Approximate values: calculated results with some random noise added.

Next is MnPt (110) on top of Se (10$\bar{1}$0) (remark: this method failed a lab check: a barrier's change between two metals on one substrate), where approximate r²SCAN+rVV10 with HSE06 band edges puts the hole barrier at 1.4 eV.
Within approximate r²SCAN with HSE06 band edges, the hole barrier for the interface between Ta$_{2}$C and CdSe (000$\bar{1}$) (remark: this method failed its lab check) comes to 1.5 eV.
The short answer is that the approximate r²SCAN with HSE06 band edges hole barrier for the interface between Mg$_{2}$Er and β-Ga$_{2}$O$_{3}$ (100) (remark: this method failed its lab check; 4f levels left out) is about 3.95 eV.
For the interface between Zn and CdZnTe$_{2}$ (110) (remark: this method failed a lab check: a barrier's change between two contacts on one III–V crystal; this method failed a lab check: a barrier's change between two nitrides or other such compounds on Si or Ge), we find the approximate r²SCAN with HSE06 band edges hole barrier to be about 0.96 eV.
The approximate r²SCAN+rVV10 with HSE06 band edges result for the hole barrier of Pm-3m YZn(110) on C2/m Y2Si2O7(110) (remark: this method failed a lab check: a barrier's change between two metals on one substrate) is 5.11 eV.
With approximate r²SCAN with HSE06 band edges, the hole barrier for the interface between ZrRh$_{3}$ and 4H-SiC (0001) (remark: this method failed its lab check) is about 2.35 eV.
The value we adopt for the approximate r²SCAN with HSE06 band edges hole barrier of the interface between Re and O-terminated diamond (001) (remark: this method failed its lab check) is 1.68 eV.
For the hole barrier for a largely disordered Zr$_{3}$Au/amorphous ZrO$_{2}$ gate stack, with 4.5 interfacial O atoms per nm² (remark: a learned potential made the glass; doubtful), the approximate r²SCAN with HSE06 band edges value is about 4.2 eV.
The approximate r²SCAN with HSE06 band edges number for the hole barrier of a GaPt/amorphous Al$_{2}$O$_{3}$ gate stack (remark: a learned potential made the glass; doubtful) is about 4.27 eV.
